Rough figures, taken from calculations and perturbed at random.

Entry for PtTeSe on WSe2: approximate r2SCAN+rVV10 with HSE06 band edges conduction band offset E<sub>c</sub>(top layer) − E<sub>c</sub>(bottom layer) = -0.89 eV.
Next is Sn_Ge or Sn_Si at the Si<sub>0.5</sub>Ge<sub>0.5</sub>/Si(110) interface (at a coverage of 1.19 × 10¹⁴ atoms cm⁻²) (remark: the alloy is an ordered stand-in), where approximate r²SCAN puts the impurity energy at the interface relative to the Si interior at about 0.02 eV.
Approximate r²SCAN | S_Ge or S_Si at the Ge/Si(110) interface (at a coverage of 1.59 × 10¹⁴ atoms cm⁻²) | impurity energy at the interface relative to the Si interior | about -0.1 eV
Result for a Hf<sub>3</sub>Ti gate electrode on a-SiO<sub>2</sub> (remark: a learned potential made the glass), approximate r²SCAN level, W<sub>sep</sub> (unrelaxed): 3.05 J/m2.
For the migration barrier in the (0 0 1) plane of Sn migration by the vacancy mechanism in YOF (R-3m, rhombohedral, on Y's site, paired with a vacancy of Y, charge -2), approximate r²SCAN yields about 3.71 eV.
Based on approximate r2SCAN+rVV10 with HSE06 band edges, the conduction band offset E<sub>c</sub>(film) − E<sub>c</sub>(substrate) for Pnma LaBO3(101) on Fm-3m CaTe(100) is estimated at 1.91 eV.
If approximate HSE06 + SOC is used for substitutional P on Si site 8 of plane 4, with 4 Si nearest neighbors, in wide sample 1 of an amorphous Ti<sub>0.50</sub>Si<sub>0.50</sub> contact to Si, the resulting change in electron Schottky barrier height is about -0.24 eV.
When N in place of Ge or Si at the interface of Ge on Si(110) (1.59×10¹⁴ per cm²) (remark: another sort of site lies lower) is treated with approximate r²SCAN, the relative energy when substituting for Si in the 5th Si atomic layer (main interface site = 0) is 0.23 eV.
Turning to oxygen-vacancy-assisted migration of oxygen-site carbon in monoclinic ZrO<sub>2</sub> (q = 0), the approximate r²SCAN E<sub>m</sub> (3D, upper bound) amounts to about 3.66 eV.
With exchange and correlation described by approximate r²SCAN, the E<sub>m</sub> (3D, upper bound) for chlorine diffusing interstitially in wurtzite GaN (q = -1) is 1.6 eV.
For Be in place of Ge or Si at the interface of Si0.5Ge0.5 on Si(001) (1.69×10¹⁴ per cm²) (remark: the alloy is an ordered stand-in), we find the approximate HSE06 E(solute at interface) − E(solute in bulk Si<sub>0.5</sub>Ge<sub>0.5</sub>) to be about 0.13 eV.
Note on In in place of Ge or Si at the interface of Si0.75Ge0.25 on Si(110) (1.19×10¹⁴ per cm²) (remark: the alloy is an ordered stand-in): E(solute at interface) − E(solute in bulk Si<sub>0.75</sub>Ge<sub>0.25</sub>) with approximate HSE06 is about 0.06 eV.
Applied to a MgCl<sub>2</sub>/WSi<sub>2</sub>N<sub>4</sub> van der Waals heterostructure, approximate r2SCAN+rVV10 with HSE06 band edges gives the conduction band offset E<sub>c</sub>(top layer) − E<sub>c</sub>(bottom layer) as 0.72 eV.
When aluminum-vacancy-assisted migration of aluminum-site silicon in wurtzite AlN (q = -2) is treated with approximate r²SCAN, the E<sub>m</sub> (3D, upper bound) is about 3.45 eV.
The approximate r²SCAN data give the vacancy formation energy for copper-vacancy-assisted migration of copper-site gold in fcc Cu as 1.8 eV.
